Approximate values from a learned model for known or invented materials (not calculations):

With ML-DFT-r2SCAN, we obtain for Co24Y7TbO48 in Pm a ΔHf of -1.9 eV atom⁻¹.

With ML-DFT-r2SCAN, we obtain for Pu2CuNaO4 in Cmcm a ΔHf of -2.5 eV atom⁻¹.

Calculations on AgCsS in P4/nmm with ML-r2SCAN+rVV10 yield a ΔHf of -0.8 eV atom⁻¹.

Calculations on Ca9Zn7O21 in R-3c with ML-r2SCAN+U yield a ΔHf of -2.1 eV atom⁻¹.

Calculations on Ba8CoSe2 in C2/m with ML-r2SCAN+rVV10 yield a ΔHf of -0.7 eV atom⁻¹.

Calculations on Fe2CoNi2Ge2Pt9 in C2 with ML-DFT-r2SCAN yield a ΔHf of -0.3 eV atom⁻¹.

Calculations on InCdF5 in C2/c with ML-DFT-r2SCAN yield a ΔHf of -2.6 eV atom⁻¹.

With ML-DFT-r2SCAN, we obtain for InHf2Na4S7 in R3c a ΔHf of -1.5 eV atom⁻¹.